At the ML-r²SCAN+U shifted to the HSE06 gap level, sodium terbium molybdenum oxide (Na3TbMo2O6) (C2/m) shows a double refraction at long wavelengths of 0.162. At the ML-r²SCAN+U level, BaBeB4O8 (P-1) shows an estimated aV (lowest direct gap) of -6.74 eV.